Machine-learning estimates, not calculations

compound & functional & remark & work of separation [J/m^2] \\
\hline
orthorhombic LaGaO$_3$(001)/rhombohedral BaTiO$_3$(11-20) interface & estimated r2SCAN+rVV10 & - & 2.8 \\
cubic Ir$_3$Ge$_7$(100)/P-AuBr(001) interface & estimated r2SCAN+rVV10 & this method failed a lab check: work of separation & 0.5 \\
CuZn(110)/SiC(110) (zinc blende type) stack & estimated r2SCAN+rVV10 & this method failed its lab check & 2.5 \\
F-43m BP(110) on Pmn21 Ag3PS4(100) & estimated r2SCAN+rVV10 & - & 0.7 \\
cubic SrHg(100)/cubic BaSnO$_3$(100) interface & estimated r2SCAN+rVV10 & this method failed a lab check: work of separation & 3.2 \\
cubic LaTe(100)/orthorhombic Nb$_2$C(100) interface & estimated r2SCAN+rVV10 & - & 1.9 \\
rhombohedral CdCl$_2$(0001)/orthorhombic YAlO$_3$(110) interface & estimated r2SCAN+rVV10 & - & 0.4 \\
hexagonal Ta$_2$AlC(0001)/cubic LaPb$_3$(100) interface & estimated r2SCAN+rVV10 & - & 2.8 \\
orthorhombic YGe$_3$(001)/cubic LaSn$_3$(110) interface & estimated r2SCAN+rVV10 & - & 1.3 \\
R3m NiS(02-21) on P-4m2 InGaAs2(112) [zincblende (110)] & estimated r2SCAN+rVV10 & this method failed a lab check: work of separation & 0.9 \\
cubic BaNbO$_3$(110)/orthorhombic perovskite SrRuO$_3$(010) interface & estimated r2SCAN+rVV10 & - & 1.5 \\
monoclinic CuAl(001)/cubic SrTiO$_3$(100) interface & estimated r2SCAN+rVV10 & this method failed a lab check: work of separation & 2.1 \\
CsCl-type SmRh(110)/antifluorite Na$_2$Te(111) interface & estimated r2SCAN+rVV10 & this method failed a lab check: work of separation & 0.7 \\
cubic RuAl(100)/cubic Laves phase YPt$_2$(110) interface & estimated r2SCAN+rVV10 & - & 3.8 \\
P6/mmm NbB2(10-11) on I4/mmm Rb2CaH4(001) & estimated r2SCAN+rVV10 & this method failed a lab check: work of separation & 0.7 \\
A15 Cr$_3$Si(111)/cubic NaF(100) interface & estimated r2SCAN+rVV10 & this method failed a lab check: work of separation & 0.9 \\